Surrogate-model predictions

surrogate HSE06 gives the nearest-neighbour pair of the Li interstitial and an extra N atom between lattice sites in diamond cubic Si (space group Fd-3m) a binding energy evaluated at mid-gap of 1.08 eV. surrogate HSE06 gives the first-neighbour pair formed by Sn on the Cu sublattice and the Ge_Cu substitutional defect in Cu2O (space group Pn-3m) a pair binding energy (Ge_Cu(0) + Sn_Cu(+1) → Ge_Cu–Sn_Cu(+1)) of 0.17 eV. ML-estimated HSE06 predicts that Si on B's site next to interstitial Mn in h-BN (space group P63/mmc) has a binding energy, neutral complex from neutral partners of 2.22 eV. ML-estimated HSE06 predicts that the first-neighbour pair formed by one Be atom in place of a host Si atom and P occupying one C site in 3C-SiC has an association energy for Be_Si(-2) + P_C(+1) → Be_Si–P_C(-1) of 1.83 eV. surrogate HSE06 gives the As_N-Li_Al complex in wurtzite AlN a fixed-charge binding energy for As_N(+3) + Li_Al(+1) → As_N–Li_Al(+4) of 5.48 eV. estimated HSE06 gives substitutional Sn on the Si sublattice paired with a Li_i interstitial in beta-Si3N4 (space group P63/m) a stabilization energy of the pair in Sn_Si(-2) + Li_i(-1) → Sn_Si–Li_i(-3) of 0.22 eV. surrogate HSE06 gives the In_Zr substitutional defect with the Li_i defect as its nearest neighbour in monoclinic ZrO2 a binding energy in the neutral charge state of 4.94 eV. surrogate HSE06 predicts that the F_Te-Ga_Cd pair in zinc-blende CdTe (space group F-43m) has a neutral binding energy of 0.73 eV. ML-predicted HSE06 gives a complex of the V_Ga defect and an interstitial Li atom at nearest-neighbour separation in beta-Ga2O3 (space group C2/m) a binding energy (positive if they attract) (v_Ga(-1) + Li_i(+1) → v_Ga–Li_i(0)) of 1.69 eV. surrogate HSE06 predicts that C at an O site next to a K atom at an interstitial site in rock-salt MgO has a pair binding energy at total charge +5 of -0.95 eV. ML-estimated HSE06 gives Sc on the Si sublattice with a single Na interstitial as its nearest neighbour in SiGe, ordered as zinc blende (the real alloy is random) a binding energy (positive if they attract) (Sc_Si(-1) + Na_i(+1) → Sc_Si–Na_i(0)) of 0.52 eV. ML-predicted HSE06 gives the Si-on-F substitution and interstitial Cl side by side in CaF2 (space group Fm-3m) a fixed-charge binding energy (q = 0) of 2.61 eV.